Estimates for ideal, clean interfaces

Within ML-r2SCAN+rVV10, P63/mmc Hf(0001) on I4/mmm Ba2ZnN2(001) (remark: this method failed a lab check: work of separation) is found to have an ideal work of separation of 1.53 J/m^2. Na(110) on GeO2(110) (rutile structure) was studied in ML-r2SCAN+rVV10 (remark: this method failed a lab check: a work of adhesion's change between two substrates), where its ideal work of separation equals 1.54 J/m^2. TiC(100) [Fm-3m] on a Sr2B2O5(001) [P21/c] substrate was studied in ML-r2SCAN+rVV10 (remark: this method failed a lab check: work of separation), where its ideal work of separation equals 0.71 J/m^2. Pm-3m SrTl(100) on P-3m1 CaMg2Sb2(0001) was studied in ML-r2SCAN+rVV10 (remark: this method failed a lab check: work of separation), where its ideal work of separation equals 0.96 J/m^2. LaOCl(001) [P4/nmm] on a PbBi2S4(001) [Pnma] substrate was studied in ML-r2SCAN+rVV10, where its ideal work of separation equals 0.31 J/m^2. Within ML-r2SCAN+rVV10, Fe2B(211) [I4/mcm] on a ZrN(100) [Fm-3m] substrate is found to have an ideal work of separation of 2.79 J/m^2. Within ML-r2SCAN+rVV10, PdCu3(111) [Pm-3m] on a Mg2Ge(111) [Fm-3m] substrate (remark: this method failed a lab check: work of separation) is found to have an ideal work of separation of 1.76 J/m^2. Within ML-r2SCAN+rVV10, LaSn3(100) [Pm-3m] on a MgAu(100) [Pm-3m] substrate is found to have an ideal work of separation of 2.15 J/m^2.